Estimates for ideal, clean interfaces

According to ML-estimated r2SCAN+rVV10, Heusler Co₂FeSi (111)/fluorite-type NiSi₂ (111) has a work of separation per unit area of 5.13 J m-2.
According to ML-estimated r2SCAN+rVV10, cubic YSe (100)/cubic CaTe (100) (remark: this method failed a lab check: work of separation) has a work of separation per unit area of 0.38 J m-2.
According to ML-estimated r2SCAN+rVV10, Pm-3m NbO(100) on Cmc21 Sr2Nb2O7(010) (remark: this method failed a lab check: work of separation) has a work of separation per unit area of 2.15 J m-2.
At the ML-estimated r2SCAN+rVV10 level, cubic NaBr (100)/orthorhombic Sr₂Si (001) shows a work of separation per unit area of 0.48 J m-2.
According to ML-estimated r2SCAN+rVV10, CsCl-type LiTl (100)/orthorhombic Sr₃GeO (010) (remark: this method failed a lab check: work of separation) has a work of separation per unit area of 0.92 J m-2.
According to ML-estimated r2SCAN+rVV10, monoclinic Pd₇Se₂ (001)/chalcopyrite MgGeP₂ (100) (remark: this method failed a lab check: work of separation) has a work of separation per unit area of 2.41 J m-2.
At the ML-estimated r2SCAN+rVV10 level, CsCl-type TbZn (100)/A15 Nb₃Au (100) shows a work of separation per unit area of 3.6 J m-2.
At the ML-estimated r2SCAN+rVV10 level, trigonal V₆C₅ (0001)/rhombohedral Bi₄Se₃ (0001) shows a work of separation per unit area of 1.61 J m-2.
According to ML-estimated r2SCAN+rVV10, cubic CeO₂ (110)/tetragonal CaMoO₄ (001) has a work of separation per unit area of 0.96 J m-2.
According to ML-estimated r2SCAN+rVV10, P4/nmm HfSiS(001) on I4/mmm In(110) has a work of separation per unit area of 0.41 J m-2.
According to ML-estimated r2SCAN+rVV10, hexagonal TaB₂ (0001)/wolframite InNbO₄ (010) (remark: this method failed a lab check: work of separation) has a work of separation per unit area of 2.73 J m-2.
According to ML-estimated r2SCAN+rVV10, V(110) on Nb2C(01−12) (anti-CdI2 structure) (remark: this method has passed no lab check, and failed one on pairs that react) has an interface separation energy of 4.29 J m-2.
According to ML-estimated r2SCAN+rVV10, cubic CeO₂ (110)/orthorhombic NdGaO₃ (001) has a work of separation per unit area of 1.84 J m-2.
At the ML-estimated r2SCAN+rVV10 level, cubic BaMoO₃ (111)/orthorhombic AlTaO₄ (010) (remark: this method failed a lab check: work of separation) shows a work of separation per unit area of 1.85 J m-2.
At the ML-estimated r2SCAN+rVV10 level, hexagonal WB₂ (0001)/hexagonal PtSn (10-10) shows a work of separation per unit area of 3.19 J m-2.
At the ML-estimated r2SCAN+rVV10 level, rhombohedral BaGeF₆ (11-20)/cubic InAs (110) shows a work of separation per unit area of 0.24 J m-2.